AlZrLaOx glass (Al:Zr:La = 47:32:21) by ML-r2SCAN+rVV10 (remark: a learned potential made the glass) → modulus of elasticity in tension 120 GPa
In–As–Se–S glass (36 at.% In, 35 at.% As, 7 at.% Se and 22 at.% S) by ML-r2SCAN+rVV10 (remark: a learned potential made the glass) → modulus of elasticity in tension 42.2 GPa